# Estimates from a network trained on simulations for real and hypothetical materials

Formula & Theory & Remark & Work of separation with slabs frozen at the interface geometry [J/m2] \\
\hline
AlC on an a-HfO$_2$ substrate & ML-r2SCAN meta-GGA & a learned potential made the glass & 2.8 \\
NbNi on an a-HfSiO$_4$ substrate & ML-r2SCAN meta-GGA & a learned potential made the glass & 1.7 \\
crystalline Ta$_3$TiN$_4$ on an a-Al$_2$O$_3$ substrate & ML-r2SCAN meta-GGA & a learned potential made the glass & 1.0 \\
largely disordered AlOs on an a-ZrO$_2$ substrate, with 2 O/nm² at the interface & ML-r2SCAN meta-GGA & a learned potential made the glass & 3.6 \\